Approximate values from a learned model for materials that may not exist

ML-DFT (r2SCAN) run on Rh (Fm-3m), dilute Pd solute finished: solution energy E_sol (elemental solute reference) = 0.32 eV
an ML model of the study of adsorption in HSE06+D4 (starting from r²SCAN's structures) run on Sr3In2Ga4 (C2/m), (111) surface finished: E_ads of OH (HSE06+D4) = -1.61 eV
ML-r²SCAN+rVV10 run on amorphous zirconium aluminum silicon oxynitride (Al/(Zr+Al+Si) = 0.19, Si/(Zr+Al+Si) = 0.04, N/(N+O) = 0.44) (remark: a learned potential made the glass) finished: E-modulus = 152 GPa
ML-RPBE run on SrIr2F6 (#162), (0001)-oriented surface finished: DFT-RPBE CH3 adsorption energy = 1.02 eV
ML-DFT (r2SCAN) run on TiPdAu3 (Cm), (22-1) surface finished: specific surface energy = 1.39 J/m²
ML-DFT (r2SCAN) run on Ti5NbSn2 (#139) finished: estimated energy gap = 0.00 eV
ML-DFT (r2SCAN) run on FeNi6Sn (#187), (11-20)-oriented surface finished: workfunction = 4.38 eV
ML-DFT (r2SCAN) run on La6Fe4Bi2Te7O8 (P4mm) finished: electron effective mass m* = 3.1 m0
ML-DFT (r2SCAN) run on VNi15Sn4 (#123), (115)-oriented surface finished: O adsorption energy (r2SCAN) = -1.35 eV
ML-hybrid DFT (HSE06) run on BaLu6O4(AsO4)4 (#2) finished: estimated energy gap = 5.22 eV
ML-r²SCAN+D3 run on amorphous Ge9As9Te53S29 (remark: a learned potential made the glass) finished: ΔE_f = 0.00 eV per atom
ML-r²SCAN+rVV10 run on Y6Sc3Se5S4 (#166) finished: K_0 = 91 GPa